Throughout this document, values are a machine-learned model's estimates of what the named functional would produce, not calculations or measurements. Some random noise has been added.

Density functional theory with ML-predicted r2SCAN puts the relaxed work of separation (cost per unit area of detaching the film, with the impurity on the more favourable face) for a film of Co(0001) on Ta2O5(100) (B-type pentoxide structure) with O impurities at 1.1e15 cm⁻² at the interface (remark: not checked against measurements) at 0.19 J/m2.
Note on the NiAl(110)/N-ended ε-TaN-type TaN(11-21) stack with 0.17 ML of S between the layers (remark: this method has passed no lab check, and failed one on pairs that react): relaxed separation work (lower of the values for leaving the impurity on the film or on the substrate) with ML-predicted r2SCAN+rVV10 is 1.37 J/m2.
The entry for the Au(001)/Ta2B(101) (CuAl2 structure) stack with B at 6.1 atoms per nm² between the layers (remark: this method has passed no lab check, and failed one on pairs that react) records the ML-predicted r2SCAN+rVV10 impurity-modified work of separation as 3.26 J/m2.
Our ML-predicted r2SCAN+rVV10 estimate of the film-substrate work of separation (including relaxation, with the impurity remaining on the surface where it is more stable) for the Mo(110)/Mo2C(101) (ζ-Fe2N structure) junction incorporating 0.42 ML of H (remark: this method has passed no lab check, and failed one on pairs that react) is 4.0 J/m2.
For the relaxed work of separation (impurity left on the energetically preferred surface) of Mo(110) on Ti-ended TiB2(0001) (aluminium diboride structure) with 11.1 B atoms per square nanometre between them (remark: not checked against measurements), ML-predicted r2SCAN yields 5.4 J/m2.
The short answer is that the ML-predicted r2SCAN+rVV10 relaxed work of adhesion for NiAl(110) on Y-ended YB2(0001) (aluminium diboride structure) with an amount of Cr equivalent to 0.69 ML where the two meet (remark: this method has passed no lab check, and failed one on pairs that react) is about 2.8 J/m2.
We consider Ir(001) on fluorite-type CaF2(111) with Mg at 1/3 monolayer coverage between them (remark: not checked against measurements), for which the ML-predicted r2SCAN work of separation (relaxed, with the impurity staying on whichever surface gives the lower energy) is 0.89 J/m².
According to ML-predicted r2SCAN, the work of separation (relaxed, with the impurity staying on whichever surface gives the lower energy) for an overlayer of Au(111) on rutile-type OsO2(110) with Ti at 1/3 monolayer coverage at the buried interface (remark: not checked against measurements) equals 1.2 J/m².
Evaluating the relaxed work of separation (cost per unit area of detaching the film, with the impurity on the more favourable face) for the Rh(111)-on-Sr2TiO4(001) (K2NiF4 structure) interface carrying 0.42 ML of B (remark: this method failed a lab check: a work of adhesion's change between two substrates) with ML-predicted r2SCAN+rVV10 gives 2.9 J/m2.
Within the ML-predicted r2SCAN approximation, the relaxed work of separation (cost per unit area of detaching the film, with the impurity on the more favourable face) for In(101)/YF3(111) (β-YF3 structure) with an amount of S equivalent to 3/4 ML between film and substrate (remark: not checked against measurements) takes the value 0.3 J/m2.
Note on wurtzite-type ZnO(10-10) coated with Ag(001), with 3.0 atoms/nm² of Cl at the boundary (remark: this method failed a lab check: a work of adhesion's change between two substrates): impurity-modified work of separation with ML-predicted r2SCAN+rVV10 is 0.9 J/m².
